LiBiGa6O12 [R-3], (01-15) facet, from the bulk band edges by ML-r2SCAN+rVV10 -> electron affinity 5.85 eV
Sc2AlGa2 [C2/m] by ML-DFT (r2SCAN) -> mean interband ε2 from 800 to 2500 nm 36.4
HfRhZnIn [F-43m] by ML-hybrid DFT (HSE06) -> predicted band gap with spin-orbit coupling 0.07 eV
Zn3In4Si2PdS12 [P-1], at 300 K by ML-DFT (r2SCAN) -> isochoric heat capacity 1.69 MJ/(m³ K)
cesium peroxide (010) (Immm)/molybdenum(100) (Im-3m) junction by ML-r2SCAN+rVV10 -> shortest distance across 2.06 Å
Sc12Ga5Si8S40 [F-43m] by ML-DFT (r2SCAN) -> interband ε2 (2 eV) 0.638
Ti3Co2Sn [P4/mmm] by ML-DFT (r2SCAN) -> volume 15.3 Å³ per atom
Mg2Rh4AlSn [P4/mmm] by ML-DFT (r2SCAN) -> least unscreened plasma energy over polarisations 4.55 eV